Estimated by a model fitted to DFT

ML-predicted HSE06 hybrid DFT gives Sc on C's site next to interstitial N in 4H-SiC in P63mc a binding energy for Sc$_\text{C}$′ + N$_\text{i}$′ -> (Sc$_\text{C}$–N$_\text{i}$)′′ (positive means attraction) of 0.09 eV. estimated HSE06 hybrid DFT predicts that a titanium–lithium defect pair (Ti$_\text{Zr}$–Li$_\text{Zr}$) in monoclinic ZrO$_2$ has a binding energy for neutral defects (positive means attraction) of 0.34 eV. surrogate HSE06 hybrid DFT predicts that a tin–nitrogen defect pair (Sn$_\text{Hf}$–N$_\text{O}$) in orthorhombic HfO$_2$ in Pca2$_1$ has a binding energy for Fermi level at the conduction band minimum (positive means attraction) of -0.36 eV. estimated HSE06 hybrid DFT predicts that a lanthanum–gallium defect pair (La$_\text{Zr}$–Ga$_\text{Hf}$) in monoclinic ordered Hf$_{0.5}$Zr$_{0.5}$O$_2$ in Pc (alloy with ordered site occupancy) has a binding energy for neutral defects (positive means attraction) of 1.2 eV.